Predictions of a model fitted to DFT for real and hypothetical materials:

ZrO(OH)<sub>2</sub> (No. 14) was studied in ML-r2SCAN+SOC, where its E<sub>g</sub> (r2SCAN+SOC) equals 4.65 eV.
C14H18Cl2N2Hg (P-1) was studied in ML-r2SCAN+SOC, where its E<sub>g</sub> (r2SCAN+SOC) equals 3.34 eV.
Within ML-r2SCAN+SOC, NaBCl4 (C2/c) is found to have an E<sub>g</sub> (r2SCAN+SOC) of 6.22 eV.
Within ML-r2SCAN+SOC, Rb<sub>2</sub>Na<sub>2</sub>Ca<sub>3</sub>F<sub>10</sub> (No. 115) is found to have an E<sub>g</sub> (r2SCAN+SOC) of 7.20 eV.
Within ML-r2SCAN+SOC, K<sub>3</sub>Na<sub>3</sub>Li<sub>4</sub>S<sub>3</sub>O<sub>15</sub> (No. 173) is found to have an E<sub>g</sub> (r2SCAN+SOC) of 5.22 eV.
RbCl<sub>2</sub>Ge<sub>2</sub>Br<sub>7</sub> (No. 44) was studied in ML-r2SCAN+SOC, where its E<sub>g</sub> (r2SCAN+SOC) equals 2.45 eV.
Within ML-r2SCAN+SOC, KTl<sub>2</sub>AlF<sub>6</sub> (No. 225) is found to have an E<sub>g</sub> (r2SCAN+SOC) of 4.80 eV.
Within ML-r2SCAN+SOC, PdTe<sub>2</sub>Cl<sub>6</sub> (No. 2) is found to have an E<sub>g</sub> (r2SCAN+SOC) of 1.56 eV.
ZrIBr (No. 166) was studied in ML-r2SCAN+SOC, where its E<sub>g</sub> (r2SCAN+SOC) equals 0.48 eV.
Within ML-r2SCAN+SOC, Sc<sub>2</sub>Bi<sub>4</sub>Te<sub>6</sub>S<sub>3</sub> (No. 2) is found to have an E<sub>g</sub> (r2SCAN+SOC) of 0.41 eV.
Within ML-r2SCAN+SOC, FrTaOBr<sub>4</sub> (No. 5) is found to have an E<sub>g</sub> (r2SCAN+SOC) of 2.43 eV.
H23C32Br2NO6 (P-1) was studied in ML-r2SCAN+SOC, where its E<sub>g</sub> (r2SCAN+SOC) equals 2.19 eV.
Within ML-r2SCAN+SOC, Sr2BNbN4 (Pmn21) is found to have an E<sub>g</sub> (r2SCAN+SOC) of 2.32 eV.
Sc<sub>2</sub>MoPtBi<sub>2</sub> (No. 122) was studied in ML-r2SCAN+SOC, where its E<sub>g</sub> (r2SCAN+SOC) equals 0.31 eV.
Nb<sub>3</sub>SIBr<sub>6</sub> (No. 156) was studied in ML-r2SCAN+SOC, where its E<sub>g</sub> (r2SCAN+SOC) equals 0.92 eV.
Sn<sub>2</sub>H<sub>3</sub>ZrPO<sub>3</sub>Cl<sub>2</sub> (No. 2) was studied in ML-r2SCAN+SOC, where its E<sub>g</sub> (r2SCAN+SOC) equals 3.10 eV.